# Estimates from a network trained on simulations for real and hypothetical materials (not simulated directly)

ML-DFT (r2SCAN) run on SrSnSbAsO8 [I-4m2] finished: ab-plane hole mass = 3.3 m_0
ML-DFT (r2SCAN) run on tetragonal BaCaMo2O8 [I-4m2] finished: ab-plane hole mass = 5.1 m_0
ML-DFT (r2SCAN) run on Ba2LaPr3Co2S10 [I4/mcm] finished: ab-plane hole mass = 5.0 m_0
ML-r2SCAN+rVV10 run on tetragonal Cl10Cs4ORu2 [I4/mmm] finished: ab-plane hole mass = 6.2 m_0
ML-r2SCAN+rVV10 run on rhombohedral AgCd2Fr2LiSe4 [R3] finished: ab-plane hole mass = 1.55 m_0
ML-r2SCAN+rVV10 run on tetragonal Am2BrClO2 [P4mm] finished: ab-plane hole mass = 6.3 m_0
ML-DFT (r2SCAN) run on trigonal AsCaO6Sb [P312] finished: ab-plane hole mass = 7.9 m_0
ML-DFT (r2SCAN) run on Rb2SrCr2O8 [R-3m] finished: ab-plane hole mass = 3.2 m_0
ML-DFT (r2SCAN) run on YSc3(BS3)4 [R32] finished: ab-plane hole mass = 1.39 m_0
ML-r2SCAN+rVV10 run on rhombohedral F6HfHg3O2 [R-3m] finished: ab-plane hole mass = 1.41 m_0
ML-r2SCAN+rVV10 run on rhombohedral KScSe2 [R-3m] finished: ab-plane hole mass = 0.38 m_0
ML-r2SCAN+rVV10 run on rhombohedral Cl9K3Tl2 [R-3c] finished: ab-plane hole mass = 2.86 m_0